RbNaDy₂O₄ [P6₃/mmc]; ML-r2SCAN; rigidity modulus 51 GPa
YbZnSnH [Pnnn]; ML-r2SCAN; rigidity modulus 35.8 GPa
NaHf₂Be₃ [R-3m]; ML-r2SCAN; rigidity modulus 25.3 GPa
C₂₈H₃₆O₂S₄Si₂ [P-1]; ML-r2SCAN; rigidity modulus 4.22 GPa
Li₅AgIn₄Al₂Te₁₂ [C2]; ML-r2SCAN; rigidity modulus 12.8 GPa
LaOSe [Cmce]; ML-r2SCAN+rVV10; rigidity modulus 41.5 GPa
CsLiSbClF₆ [Cm]; ML-r2SCAN; rigidity modulus 8.1 GPa
Mg3AgB4O12 [Fm-3m]; ML-r2SCAN; rigidity modulus 66 GPa
Sr5Y4ZnAg8 [Pmm2]; ML-r2SCAN; rigidity modulus 16.1 GPa
ScAlSn [Cmcm]; ML-r2SCAN+rVV10; rigidity modulus 49 GPa
ScGa6Sb3Se6 [P63mc]; ML-r2SCAN+rVV10; rigidity modulus 23.8 GPa
Cs₂Ga₂As₂O₇ [Imm2]; ML-r2SCAN; rigidity modulus 18.3 GPa
Hf₂PtSe₂S₄ [C2/m]; ML-r2SCAN+rVV10; rigidity modulus 22.4 GPa
Na₈Al₂O₇ [Pa-3]; ML-r2SCAN; rigidity modulus 34.7 GPa
CaSc₂Ga₃ [P4/mmm]; ML-r2SCAN; rigidity modulus 35.0 GPa
CsAlGa₇Cu₇C₁₆O₄₈ [P-1]; ML-r2SCAN+U; rigidity modulus 38.4 GPa